Machine-learning estimates, not calculations

compound & functional & ideal work of separation [J m-2] \\
\hline
TiSi(110) grown on Ni3C(11-23) & ML-predicted r2SCAN+rVV10 & 3.85 \\
F-43m TiPtGe(110) on Fddd Sc2Te3(001) & ML-predicted r2SCAN+rVV10 & 1.87 \\